# Estimates from a network trained on simulations (not simulated directly)

SrRh2Zn4 [Cmce] was studied in ML-r²SCAN, where its E_form equals -0.39 eV per atom.
Within ML-r²SCAN, crystalline Mo3NbN4 in contact with a-HfSiO4, interfacial oxygen 7 nm⁻² (remark: a learned potential made the glass; this method failed a lab check) is found to have an effective gate work function φm,eff of 5.70 eV.
Within ML-r2SCAN with HSE06 band edges, the Gd5Si3–SiGe(110) interface (remark: this method failed a lab check; 4f levels left out) is found to have a φBn of 0.57 eV.
Within ML-r²SCAN, Ca3Hf2TiO9 [P-3m1] is found to have an estimated E_gap of 3.34 eV.